AgAu3Zn (space group No. 2) was studied in ML-DFT (r2SCAN), where its ΔHf equals -0.1 eV per atom.
Within ML-DFT (LDA), Ta2Nb4Si2Ge9As (space group No. 160) is found to have a G-modulus of 110 GPa.